Estimates from a network trained on simulations for possibly hypothetical materials

[ML-r²SCAN+rVV10] rhombohedral BaIn2Te2 (R-3m), (0001)-oriented surface, from the bulk band edges: IP = 3.89 eV
[ML-r2SCAN] triclinic YTlBi2TeSeO12 (P-1), (100)-oriented surface, from the bulk band edges: IP = 6.07 eV
[ML-HSE06] triclinic InFe(CO3)2 (P-1), (011)-oriented surface, from the bulk band edges: IP = 6.24 eV
[ML-HSE06] Fr3W2O2(PO4)4 (P-1), (010) surface, from the bulk band edges: IP = 6.03 eV
[ML-HSE06] rhombohedral Bi3LuO6 (R-3), (11-20)-oriented surface, from the bulk band edges: IP = 5.23 eV
[ML-r²SCAN+U] rhombohedral Fe2CrVO6 (R3), (11-20)-oriented surface, from the bulk band edges: IP = 5.63 eV
[ML-r2SCAN] triclinic SrCaMgCuSeO3 (P1), (010)-oriented surface, from the bulk band edges: IP = 4.22 eV
[ML-HSE06] tetragonal Zn2NF (I-42d), (110)-oriented surface, from the bulk band edges: IP = 6.28 eV
[ML-r²SCAN+rVV10] AgCuSiTe3 (Cc), (101) surface, from the bulk band edges: IP = 4.88 eV
[ML-HSE06] MgGaSbS (R3m), (11-20) surface, from the bulk band edges: IP = 4.75 eV
[ML-HSE06] TlCeIn2Cl6 (R3), (01-15) surface, from the bulk band edges: IP = 6.29 eV
[ML-r2SCAN] monoclinic Ca2Ti3O8 (C2/m), (100)-oriented surface, from the bulk band edges: IP = 3.70 eV
[ML-r2SCAN] monoclinic NaGaS2 (C2/c), (110)-oriented surface, from the bulk band edges: IP = 5.35 eV
[ML-r²SCAN+rVV10] orthorhombic K2SnP2S6 (Fdd2), (111)-oriented surface, from the bulk band edges: IP = 5.29 eV
[ML-HSE06] monoclinic Ni2As2O7 (C2/c), (011)-oriented surface, from the bulk band edges: IP = 9.13 eV
[ML-r2SCAN] tetragonal Ca4P2O9 (I4/mmm), (101)-oriented surface, from the bulk band edges: IP = 5.73 eV
[ML-HSE06] Sr2Sn(Ru4)(OH)6·6H2O (P-1), (010) surface, from the bulk band edges: IP = 4.32 eV
[ML-HSE06] monoclinic Mg2AuTaO6 (P2_1/m), (001)-oriented surface, from the bulk band edges: IP = 7.98 eV
[ML-r2SCAN] monoclinic Mg5HgS6 (C2/m), (001)-oriented surface, from the bulk band edges: IP = 5.70 eV
[ML-HSE06] Cd2SiTe4 (I-42m), (103) surface, from the bulk band edges: IP = 5.93 eV
[ML-r2SCAN] NbBO4 (I41/amd), (101) surface, from the bulk band edges: IP = 7.35 eV
[ML-HSE06] monoclinic Ca7B2N2F14 (Cm), (010)-oriented surface, from the bulk band edges: IP = 5.91 eV
[ML-HSE06] hexagonal Ga4Sb3As (P6_3mc), (10-10)-oriented surface, from the bulk band edges: IP = 4.71 eV
[ML-r²SCAN+U] monoclinic P2ZnPdO6 (P2_1/c), (001)-oriented surface, from the bulk band edges: IP = 7.09 eV
[ML-r2SCAN] monoclinic MgNbF7 (P2_1/m), (010)-oriented surface, from the bulk band edges: IP = 10.65 eV
[ML-HSE06] orthorhombic La2HfO5 (Cmcm), (001)-oriented surface, from the bulk band edges: IP = 4.92 eV
[ML-HSE06] tetragonal Li2MgSnTe4 (I-42m), (001)-oriented surface, from the bulk band edges: IP = 5.23 eV
[ML-HSE06] Zn3Y(BO3)3 (R-3), (11-20) surface, from the bulk band edges: IP = 8.04 eV
[ML-r²SCAN+rVV10] monoclinic AgCdInS3 (Cm), (010)-oriented surface, from the bulk band edges: IP = 5.64 eV
[ML-r²SCAN+rVV10] AgCd2InS4 (Cm), (010) surface, from the bulk band edges: IP = 5.59 eV
[ML-HSE06] orthorhombic Ca2MgMoAs4 (Pmn2_1), (010)-oriented surface, from the bulk band edges: IP = 3.91 eV
[ML-HSE06] Ba3Ta2O8 (C2/c), (001) surface, from the bulk band edges: IP = 6.04 eV